Estimates, from a fitted model

Table. ML-estimated bulk modulus [GPa].
SnPd3O4, 175
K0.134Ag0.536Se2, 24.3
K3CaMgFe3Si4, 38.1
Ce2Sb12Pd, 60
LuPd2Sn0.97Si0.03, 125
RbP, 18.9
LaZn2H4NCl2O3, 42.1
RuPbSe3, 67
KSbTe2, 24.1
Fe3P0.83S0.17, 155
Li4Zr2Ge3O12, 102
HfAl12In3Ag3O26, 175
Na0.01Li0.99F, 68
Mn0.85Ca0.15WO4, 130
Ca2S, 41.7
CrCoC2 (P-6m2), 253
Hf0.99Ti0.01B2O5, 213
Mn2ZnSe5, 49.3
K4BaO4, 39.3
Mn2ZrO4, 146
Ti0.7V0.3, 113
HfNbTiO, 178
YInP2O8, 110
Rh2W3N, 357